ML-r²SCAN predicts that La2AuIr (space group Amm2) has an interband ε2 at 3 eV of 13.5.
ML-r²SCAN+U+rVV10 gives RbPbVBr6 (space group P312) a mh* (∥ c) of 6.7 m_e.
ML-r²SCAN+rVV10 with HSE06 band edges gives a film of Pna21 MgGeN2(010) on Immm Rb2PtS2(001) a CBM of MgGeN2 relative to Rb2PtS2 of -0.65 eV.
ML-r²SCAN+rVV10 predicts that the interface between Pd(111) and MoC(10−10) (tungsten carbide structure) (remark: this method failed a lab check) has a wetting angle of 0 °.
ML-r²SCAN predicts that TaOsGe2 (space group Pbam) has an estimated Eg (with SOC) of 0.00 eV.
ML-r²SCAN + spin-orbit coupling gives Na2CaCeF8 (space group I-4) a conduction-band spin splitting of 0.9 meV.
ML-r²SCAN gives CaZn7O8 (space group F-43m) a Debye temperature from the mean lattice vibrational frequency of 598 K.
ML-r²SCAN gives Sr4Au9In13 (space group P-6m2) a reflectance at a wavelength of 550 nm of 65.7 %.
ML-r²SCAN predicts that Sr2Hf6Fe16Pd7Rh (space group R3m) has an rms band velocity at the Fermi level of 2.61 ×10⁵ m/s.
ML-r²SCAN gives NbCa3 (space group Pmmn) an αs (opaque sample) of 40.6 %.
ML-r²SCAN+rVV10 and r²SCAN predicts that KNaCd8S15 (space group P63) has an electron polaron coupling constant α of 1.58.
ML-r²SCAN+rVV10 predicts that Pd(111) on TiSi2(010) (C54 structure) (remark: this method failed a lab check) has a wetting angle of 0 °.
ML-HSE predicts that LiMg3Cr2F12 (space group Pc) has an estimated smallest direct band-gap energy Eg,dir of 3.93 eV.
ML-r²SCAN+U shifted to the HSE06 gap gives NaSi2BrO6 (space group R3) a direct absorption edge (α = 1 μm⁻¹) of 4.61 eV.
ML-r²SCAN+U predicts that NiSr2(PO4)2 (space group P21/c) has a 66 component of the elastic stiffness tensor in Voigt notation of 36.5 GPa.
ML-r²SCAN predicts that Li2NbVSbF16 (space group Cm) has a mh* (∥ c) of 27.7 m_e.